Estimates, from a fitted model

# ML-estimated Debye temperature Θ_D [kelvin]; ML-estimated heat of formation [eV/atom]
Nd0.09Pr0.81Fe4Sb12, 300 -0.22
CaNi2P1.8Ge0.2, 439 -0.86
GdAg2Bi2S2N4 (space group I4/mmm), 227 -0.19
NbSiTe5 (space group No. 63), 168 -0.32
Mn1.95Nb0.2Ir5B2 (space group No. 127), 306 -0.36
Ge2.97Sn0.03Bi2Te6, 171 -0.24
VGeSe, 327 -0.56
Gd0.98Y0.02Cu5, 291 -0.16
LuOs4Bi12, 157 0.01
ScH9Ta6S6O3, 283 -1.03
NO4, 209 0.02
N2S, 209 0.67
Al2ZrGe4, 379 -0.37
Sc4Pd2Br, 258 -0.98
Se2AuBr, 143 -0.10
Y0.86Er0.14Fe2, 330 -0.11
TaSi2Rh2, 349 -0.74
LaGe2C2, 364 -0.27
YPd5Si2, 297 -0.90
Sr21Ba0.24Cd3.76Bi18 (space group No. 12), 160 -0.90
AlP2, 533 -0.50
Zn2GeAs4, 286 -0.23
Sr2CuTe0.85W0.15O6 (space group No. 87), 393 -2.21
RbFe(SeO4)2, 293 -1.22